# Predictions of a model fitted to DFT (not first-principles results)

compound & space group & method & remark & result \\
\hline
Rb$_{3}$Sc$_{2}$AgHg$_{6}$ & P4/mmm, tetragonal & ML-DFT (r2SCAN) & - & reflectivity for light of wavelength 633 nm 51.0 % \\
Be9ZnCd15Bi2O28 & P21/c & ML-r2SCANh & - & mean atomic volume 11.6 A^3/atom \\
Y8NbSe3S4 & R-3m & ML-DFT (r2SCAN) & - & dielectric loss factor ε″ at 633 nm wavelength 9.1 \\
GeO$_{2}$(0001) (quartz type)/Pb(001) interface & - & ML-r2SCAN+rVV10 & this method failed a lab check & Young contact angle θ$_{Y}$ 112 ° \\